Surrogate-model predictions

Si, Au_{Si}–Sn_{Si} center by surrogate HSE06 -> binding energy (positive if they attract) (between neutral defects) 0.22 eV
AlAs, F_{As}–Ti_{Al} center by estimated HSE06 -> binding energy (positive if they attract) (Fermi level at mid-gap) 1.01 eV
bixbyite In2O3, Co_{i}–O_{i} center by ML-predicted HSE06 -> binding energy (positive if they attract) (Fermi level at mid-gap) 0.44 eV
monoclinic HfO2 in P21/c, Al on Hf's site next to interstitial N by ML-predicted HSE06 -> binding energy (positive if they attract) (Al_Hf(-1) + N_i(+2) → Al_Hf–N_i(+1)) 1.98 eV
wurtzite ZnO in P63mc, Sr on Zn's site next to interstitial Cu by ML-estimated HSE06 -> binding energy (positive if they attract) (between neutral defects) 0.14 eV
zinc-blende ZnS in F-43m, B on Zn's site next to F on S's site by surrogate HSE06 -> binding energy (positive if they attract) (B_Zn(+1) + F_S(-1) → B_Zn–F_S(0)) 1.27 eV
quartz (SiO2) in P3_221, trigonal, O_{Si}–P_{O} center by estimated HSE06 -> binding energy (positive if they attract) (O_Si(+2) + P_O(+1) → O_Si–P_O(+3)) 3.85 eV
AlN, Cd_{Al}–Zr_{Al} center by ML-estimated HSE06 -> binding energy (positive if they attract) (Fermi level at mid-gap) 0.64 eV